Approximate values from a learned model for known or invented materials (not calculations).

Calculations on monoclinic Sc7C2Cl10 (No. 12) with ML-DFT (PBEsol) yield an elastic shear modulus of 26.0 GPa.
Calculations on antimony at the tin position in tetragonal Al2SnB2O6F2 (No. 141) with ML-r2SCAN with HSE06 band edges (remark: further charges may be stable) yield a (+1/0) CTL above the VBM of 3.38 eV.
Calculations on K2VCl4F (P4/mmm) with ML-r2SCAN+U+rVV10 (remark: without LO-TO splitting) yield an ω_max(Γ) of 437 cm^-1.
With ML-r2SCAN+rVV10, we obtain for Cu(111) on LiYF4(112) (scheelite structure) (remark: this method failed a lab check) a separation work of 0.44 J/m².